Neither calculated nor measured, every value below is a machine-learned model's estimate of what the named method would find. Some random noise has been added.

With exchange and correlation described by estimated r²SCAN+rVV10, the work of adhesion (energy per area to part the interface into relaxed surfaces, leaving the impurity where the energy is lower) for Ir(111) deposited over P impurities at 9.1e14 cm⁻² on RuB2(110) (remark: this method has passed no lab check, and failed one on pairs that react) is about 2.2 J m-2.
Based on estimated r2SCAN meta-GGA, the work of adhesion (energy per area to part the interface into relaxed surfaces, leaving the impurity where the energy is lower) for the Pt(001)/PdCoO2(01-12) stack with 8.7e14 atoms/cm² of Mg between the layers (remark: not checked against measurements) is estimated at 2.0 J m-2.
When a pair made of a Zn interstitial and Sc on the Ge site in zinc-blende Si₀.₅Ge₀.₅ (alloy with ordered site occupancy) is treated with estimated HSE06 hybrid DFT, the pairing energy (neutral pair from neutral constituents, > 0 is attractive) is 3.48 eV.
If you need the interfacial dopant segregation energy for the amorphous Y0.8Ta0.2O1.7/SiGe3(001) heterointerface hosting S substituting for Si (remark: an idealized interface; a learned potential made the glass), estimated r2SCAN meta-GGA gives about -1.8 eV.
The estimated r2SCAN meta-GGA data give the segregation energy (negative when the best interface site is more stable than a site inside the semiconductor) for substitutional Mg where ScRh3 meets Si(001) (remark: an idealized interface) as -3.7 eV.
We report the estimated r²SCAN+rVV10 relaxed separation work for an interface holding an amount of H equivalent to 0.38 ML between Cu(111) and ZnTiO3(0001) (remark: this method failed a lab check: a work of adhesion's change between two substrates) as 0.8 J m-2.
Next is the Cl–Ca complex (Cl_O–Ca_N) in disilicon dinitride oxide (Si2N2O) (Cmc2_1), where estimated HSE06 hybrid DFT puts the binding energy of the complex (energy cost of separating the pair) for neutral defects at 2.51 eV.
For reference, the estimated r2SCAN meta-GGA bulk-to-interface transfer energy (dopant energy at the best interface site minus that in the semiconductor) for the GdSi2/Ge(111) interface with the Te-on-Ge substitution (remark: an idealized interface) is -3.41 eV.
The entry for F on As's site next to interstitial Ru in cubic BAs (F-43m) records the estimated HSE06 hybrid DFT pair binding energy (neutral pair from neutral constituents, energy released on pairing) as about 3.1 eV.
Estimated HSE06 hybrid DFT puts the pairing energy for neutral defects (positive = bound) for a Be–Cd defect pair ($\mathrm{Be_{Ge}}$–$\mathrm{Cd_{Ge}}$) in zinc-blende SiGe (an ordered alloy) at 0.89 eV.
In this work, the binding energy (positive if they attract) (between neutral defects) for a defect pair of a C interstitial defect and a vanadium interstitial defect in rutile SnO₂ at the estimated HSE06 hybrid DFT level is 2.5 eV.
Applied to As on Te's site next to interstitial Zn in zinc-blende CdTe (F-43m), estimated HSE06 hybrid DFT gives the binding energy (positive if they attract) (between neutral defects) as 1.8 eV.
[estimated HSE06 hybrid DFT] The binding energy (positive if they attract) (between neutral defects) for interstitial C next to interstitial Ni in C (Fd-3m) is about 4.8 eV.
For a system consisting of NiAs2 (relaxed from COD 9012572) on Ge(001) with the In_Ge substitutional defect at the interface (remark: an idealized interface), the estimated r2SCAN meta-GGA best-site segregation energy (interface minus semiconductor interior) is -1.1 eV.
The entry for a complex of a nickel-on-strontium substitution and a tantalum-on-titanium substitution in tetragonal strontium titanium oxide records the estimated HSE06 hybrid DFT binding energy (positive if they attract) (between neutral defects) as 0.59 eV.
